Approximate values: calculated results with some random noise added.

We report the approximate HSE06 E_bind for Fermi energy at the conduction band edge (positive = bound) for the Ca_Ga-Vac_N associate in wurtzite GaN (P63mc, hexagonal) as 0.83 eV.
If you need the E_bind for (Hf_Al-N_i)^0 formed from Hf_Al^1+ + N_i^1- (positive = bound) for Hf on Al's site next to interstitial N in wurtzite AlN (P63mc), approximate r2SCAN gives 1.62 eV.
Q: What is the approximate PBE0 E_bind for (Cl_O-Si_Zr)^3+ formed from Cl_O^2+ + Si_Zr^1+ (positive = bound) for the Cl_O-Si_Zr associate in monoclinic ZrO2 (remark: the host may rearrange around Cl_O–Si_Zr(+3))? A: about 1.11 eV.
In this work, the E_bind for Fermi energy at the valence band edge (positive = bound) for the Se_Si-N_i associate in diamond cubic Si (Fd-3m, cubic) at the approximate HSE06 level is about 0.63 eV.
For the E_bind for Fermi energy at the conduction band edge (positive = bound) for the O_C-Ti_Si associate in 4H-SiC (P63mc, hexagonal), the approximate HSE06 value is 1.8 eV.
For the Zr_Hf-Vac_O associate in m-HfO2, we find the approximate HSE06 E_bind for Fermi level at the host's own trapped hole's level (positive = bound) to be about -0.25 eV.
In the approximate HSE06 description of Ge on Si's site next to a vacancy of C in 4H-SiC (P63mc), the E_bind for (Ge_Si-Vac_C)^2- formed from Ge_Si^0 + Vac_C^2- (positive = bound) is about 0.3 eV.
Going by approximate HSE06, the E_bind for Fermi energy at mid-gap (positive = bound) for Fe on Ga's site next to Li on Ga's site in β-Ga2O3 (C2/m) should be about -0.23 eV.
Using approximate HSE06, we find that the E_bind for (Ti_Zr-Vac_O)^1- formed from Ti_Zr^1- + Vac_O^0 (positive = bound) for the Ti_Zr-Vac_O associate in baddeleyite (ZrO2) is 0.0 eV.
Estimated E_bind for (Li_Be-Vac_Be)^0 formed from Li_Be^1- + Vac_Be^1+ (positive = bound) for the Li_Be-Vac_Be associate in bromellite (BeO) (remark: Li_Be–v_Be can rearrange into a lower defect) (approximate r2SCAN): 0.8 eV.
Checked the approximate PBE0 E_bind for (Be_B-C_N)^2- formed from Be_B^1- + C_N^1- (positive = bound) for the Be_B-C_N associate in h-BN and got about -1.99 eV.
Approximate HSE06 E_bind for (La_Hf-N_O)^1+ formed from La_Hf^1- + N_O^2+ (positive = bound) for the La_Hf-N_O associate in zircon-type HfSiO4 (remark: La_Hf–N_O(+1) has rearranged away from the named sites; the host may rearrange around La_Hf–N_O(+1)): 1.01 eV.
The E_bind for (Hf_Si-Mg_Si)^1+ formed from Hf_Si^0 + Mg_Si^0 + h⁺ (positive = bound) obtained with approximate HSE06 for the Hf_Si-Mg_Si associate in beta-Si3N4 (P63/m, hexagonal) (remark: the host may rearrange around Hf_Si–Mg_Si(+1)) is 0.8 eV.
Entry for the Mg_Si-S_O associate in α-quartz SiO2 (P3221, trigonal) (remark: the host may rearrange around Mg_Si(0)): approximate r2SCAN E_bind for (Mg_Si-S_O)^0 formed from Mg_Si^0 + S_O^0 (positive = bound) = about 3.5 eV.
As for Hf on Al's site next to Hf on Al's site in wurtzite AlN (P63mc), the E_bind for (Hf_Al-Hf_Al)^0 formed from Hf_Al^0 + Hf_Al^0 (positive = bound) with approximate HSE06 comes out at 1.7 eV.
